These calculated values have been blurred a little, so none is exact.

The entry for Hf on Y's site next to a vacancy of O in cubic Y2O3 (Ia-3) records the approximate DFT-HSE06 binding energy E$_b$ for neutral defects (positive = bound) as -0.16 eV.
For a system consisting of Ca on Ga's site next to Zn on Ga's site in beta-Ga2O3 (C2/m), the approximate DFT-HSE06 binding energy E$_b$ for neutral defects (positive = bound) is 0.04 eV.
Evaluating the binding energy E$_b$ for neutral defects (positive = bound) for the O$_{i}$–Si$_{Al}$ center in alpha-Al$_2$O$_3$ (R$\bar{3}$c) with approximate DFT-HSE06 gives about 3.5 eV.
Density functional theory with approximate DFT-HSE06 puts the binding energy E$_b$ for neutral defects (positive = bound) for the Va$_{In}$–W$_{In}$ center in cubic In$_2$O$_3$ at about 6.0 eV.
Approximate DFT-HSE06 | the Na$_{Zn}$–Na$_{Zn}$ center in ZnO (remark: a level of Na_Zn may be missing) | binding energy E$_b$ for neutral defects (positive = bound) | 0.84 eV
For the H$_{i}$–Ge$_{Si}$ center in Si, we find the approximate DFT-HSE06 binding energy E$_b$ for neutral defects (positive = bound) to be 0.18 eV.
In this work, the binding energy E$_b$ for neutral defects (positive = bound) for As on Si's site next to a vacancy of Si in alpha-quartz SiO2 (P3221) at the approximate DFT-HSE06 level is 2.78 eV.
With approximate DFT-HSE06, the binding energy E$_b$ for neutral defects (positive = bound) for the Va$_{Ga}$–Li$_{Zn}$ center in ZnGaInO$_4$ (P2/m, ordered alloy) (remark: Li_Zn–v_Ga(0) can rearrange into a lower defect; Li_Zn–v_Ga can rearrange into a lower defect; the host may rearrange around v_Ga(0); v_Ga can rearrange into a lower defect) is about 1.33 eV.
Result for the Sr$_{Zr}$–Ge$_{Zr}$ center in monoclinic ZrO$_2$ (P2$_1$/c) (remark: the host may rearrange around Ge_Zr–Sr_Zr(0); the host may rearrange around Sr_Zr(0)), approximate DFT-HSE06 level, binding energy E$_b$ for neutral defects (positive = bound): 0.90 eV.
When the H$_{i}$–F$_{O}$ center in θ-Al$_2$O$_3$ (C2/m) is treated with approximate DFT-HSE06, the binding energy E$_b$ for neutral defects (positive = bound) is 4.06 eV.
Q: What is the approximate DFT-HSE06 binding energy E$_b$ for neutral defects (positive = bound) for the Ti$_{In}$–Si$_{In}$ center in bixbyite In$_2$O$_3$? A: about -0.4 eV.
